# Output of a DFT surrogate for real and hypothetical materials

CoTaZr (space group Fmmm) | ML-r2SCAN | density 11 g/cm³
Ca6Y2Cu4RhAu3 (space group P-1) | ML-r2SCAN | elastic constant (C11) 78 GPa